crystal, symmetry, case, theory, remark, result
Ba4AlSbO8, Cmmm, -, ML-HSE06+D3, -, predicted VBM–CBM gap 4.46 eV
BaPtAs, P213, -, ML-r2SCAN+rVV10, -, rigidity modulus 24.5 GPa
CuB2C2, Pnnm, (010)-oriented surface, ML-DFT-r2SCAN, -, IP 4.41 eV
Zr3GeO8 (001) [I-42m] on an Ag4SiO4 (101) [P42/n] substrate, -, -, ML-r2SCAN+rVV10 with HSE06 band edges, -, valence band offset of Zr3GeO8 with respect to Ag4SiO4 -1.69 eV
Pd4Cu7Ag, P-1, (001)-oriented surface, an ML model of the study of adsorption in HSE06 (starting from r2SCAN's structures), -, HSE06 adsorption energy of CH3 0.90 eV
amorphous Al66Si24Sc6Mg4 oxide, -, -, ML-DFT-r2SCAN, a learned potential made the glass, formation energy E_f -3.10 eV per atom
TlScCr2O8, C2/m, (111)-oriented surface, ML-r2SCAN+U, -, surface energy γ 0.31 J m⁻²
amorphous Ge24Ga16Se43Te17, -, -, ML-r2SCAN+rVV10, a learned potential made the glass, ΔE_f -0.27 eV per atom